{"formula": "SnPt3", "sg": "Cmcm, no. 63", "xc": "ML-r²SCAN", "bulk elastic modulus [GPa]": 204}
{"formula": "Au7AgSr2", "sg": "P-4m2, no. 115", "xc": "ML-r²SCAN", "bulk elastic modulus [GPa]": 80}
{"formula": "Pt4La3Si2", "sg": "C2/m, no. 12", "xc": "ML-r²SCAN", "bulk elastic modulus [GPa]": 111}
{"formula": "ScCr3In2N5", "sg": "Fd-3m", "xc": "ML-r²SCAN", "bulk elastic modulus [GPa]": 178}
{"formula": "Fr4In5CoF30", "sg": "P-1, no. 2", "xc": "ML-r²SCAN+rVV10", "bulk elastic modulus [GPa]": 23.2}
{"formula": "Pd5Ni", "sg": "P4/mmm, no. 123", "xc": "ML-r²SCAN", "bulk elastic modulus [GPa]": 185}
{"formula": "Al3NiNb2", "sg": "R-3m, no. 166", "xc": "ML-r²SCAN+rVV10", "bulk elastic modulus [GPa]": 172}
{"formula": "Ga8Pd2Ir", "sg": "Cmcm, no. 63", "xc": "ML-r²SCAN", "bulk elastic modulus [GPa]": 113}